Output of a DFT surrogate for possibly hypothetical materials (not simulated directly):

When the (1 0 1) surface of Ag2ReO3Cl3 (space group Pnma, no. 62) is calculated with ML-r2SCAN+rVV10, the filled surface-state level above Ev is 0.253 eV.
We ran ML-r2SCAN+rVV10 on the (1 1 0) surface of Tl2Ge2S5 (space group C2/c, no. 15) and found that its filled surface-state level above Ev is 0.170 eV.